At the ML-r2SCAN+rVV10 level, NaIn₅Se [P3̄, No. 147] shows an estimated band gap Eg of 0.00 eV.

According to ML-r2SCAN meta-GGA, GeCuIn [Pmmn] has an estimated band gap Eg of 0.00 eV.

According to ML-r2SCAN+rVV10, Hg₅Ir₂As₄ [P4/mnc, No. 128] has an estimated band gap Eg of 0.00 eV.

According to ML-r2SCAN meta-GGA, BN₂O₆ [P1, No. 1] has an estimated band gap Eg of 2.62 eV.